Predictions of a model fitted to DFT for known or invented materials (not calculations)

With ML-r2SCAN with spin–orbit coupling, we obtain for ZnSn2PtSe5 in I41/a a valence spin splitting of 0.0 meV.
With ML-r2SCAN with spin–orbit coupling, we obtain for Bi2Se2Cl7 in P4/n a valence spin splitting of 0.0 meV.